Machine-learning estimates, not calculations

Calculations on Ni3P(110) [I-4] on ScSb(100) [Fm-3m] with estimated r2SCAN+rVV10 yield a separation work of 1.87 J m-2.
Calculations on Pd7Se2(001) [P21/c] on CaHCl(001) [P4/nmm] with estimated r2SCAN+rVV10 (remark: this method failed a lab check: work of separation) yield a separation work of 0.46 J m-2.